Properties predicted by machine learning for materials that may not exist (not calculations).

[ML-DFT-r2SCAN] LiZr2O4 (310) (space group Fd-3m): surface energy γ = 1.03 J m⁻²
[ML-r2SCAN+rVV10] Mg11SnAs8 (space group P-3m1): B0 = 56 GPa
[ML-DFT-r2SCAN] Ba6Y2Ga4O15 (010) (space group P2/c): E_vac − E_VBM = 4.12 eV
[ML-r2SCAN+rVV10] Cr(110) on ZnTiO3(0001) (ilmenite structure) (remark: this method failed a lab check): interfacial cleavage energy = 1.53 J m⁻²
[ML-r2SCAN on a learned potential's paths] TiV2C3 (space group I4/mmm), C migration by the interstitial mechanism, path: the easiest: E_mig = 0.54 eV
[ML-DFT-r2SCAN] pyrochlore Gd2Pd2O7: mean linear CTE at 300 K = 7.2 ppm/°C
[ML-r2SCAN+U] ZnSb3O5F (space group Cc): average electron effective mass = 1.19 m0
[ML-r2SCAN+rVV10] PaTeI2 (space group C2/m): average electron effective mass = 9.3 m0
[ML-DFT-r2SCAN] ordered La3Lu3Mg0.5Cd0.5S8 (space group R-3m): ΔHf = -2.22 eV/atom
[ML-DFT-r2SCAN] iodosodalite (Na4Al3Si3O12I): static relative permittivity = 5.10
[ML-r2SCAN+rVV10 with HSE06 band edges] film of hexagonal Zr (0001) on orthorhombic InOF (100) (remark: this method failed a lab check): n-type SBH = -0.57 eV
[ML-DFT-HSE06] Sr2(BF4)F3 (001) (space group Pnma), from the bulk band edges: E_vac − E_VBM = 9.61 eV
[ML-HSE06+D3] KHS3 (space group P21): estimated band gap = 2.84 eV
[ML-r2SCAN+rVV10] CdTeS3 (space group P21/c), temperature: 300: mean κ_lat at 300 K with no phonon–isotope scattering (r2SCAN phonon BTE) = 0.85 W m-1 K-1
[ML-DFT-r2SCAN] Mg4TiCrGe2 (space group Ama2): shear modulus = 39.5 GPa
[ML-DFT-r2SCAN] La4In2Ni3Sb14 (001) (space group P-4m2): vacuum work function = 4.72 eV